# ML estimates (not simulated directly)

Fe6GaTe2 in P1, (1-11) surface
functional: ML-DFT (r2SCAN)
surface energy: 0.72 J/m2

Hg3AsSe4Br in P6_3mc
functional: ML-r2SCAN+rVV10
electron effective mass: 0.30 m_e

I-42d SiO2(001) on I-42d CuGaS2(110), fit 2
functional: ML-r2SCAN+rVV10
remark: this method failed a lab check
work of separation: 1.30 J/m²

CuGeAsS in Pmn2_1
functional: ML-DFT (r2SCAN)
electronic permittivity by r2SCAN: 13.8

NiB36N36 in C2/m
functional: ML-DFT (r2SCAN)
predicted band gap: 1.57 eV

Ba2TmNbO6 in Fm-3m, Na at the Ba position
functional: ML-r2SCAN with HSE06 band edges
remark: further charges may be stable; 4f levels left out
transition level above valence band (+1/0): 0.55 eV

Sr2Co3O8 in P222_1
functional: ML-r2SCAN+U
predicted band gap: 1.21 eV

crystalline PtW–zirconia interface, interfacial oxygen 4.5 nm⁻²
functional: ML-DFT (r2SCAN)
remark: a learned potential made the glass
unrelaxed work of separation: 3.10 J/m²

bilayer ZrNI
functional: ML-r2SCAN+rVV10
remark: this method failed a lab check
work of separation: 0.261 J/m²

P-6m2 WC(10-10) on Pnma Sb2S3(101), fit 2
functional: ML-r2SCAN+rVV10
remark: this method failed a lab check
work of separation: 0.98 J/m²

CdIn4Sb4Se in R3m
functional: ML-GW (G0W0 from HSE06)
predicted band gap: 0.37 eV

potassium niobate/Ba0.5Sr0.5Zr0.25Ti0.75O3 interface, (001) orientation, at the in-plane lattice constant of NaTaO3
functional: an ML model of a dielectric-dependent hybrid + spin-orbit coupling
remark: this method failed a lab check
electron barrier from the first layer into the second: 0.70 eV